Estimated by a model fitted to DFT

crystal & method & remark & work of separation [J/m²] \\
\hline
MgRh2O4(110) with a potassium chloride (110) overlayer & ML-estimated r²SCAN+rVV10 & - & 1.03 \\
Fm-3m Cu(100) on I4/mcm Ta2Ni(110) & ML-estimated r²SCAN+rVV10 & - & 4.28 \\
cadmium bromide (0001) [4H polytype] with a ruthenium aluminide (110) overlayer & ML-estimated r²SCAN+rVV10 & this method failed a lab check: work of separation & 0.4 \\
strontium oxide (100) with a cobalt distannide (110) overlayer & ML-estimated r²SCAN+rVV10 & this method failed a lab check: work of separation & 0.73 \\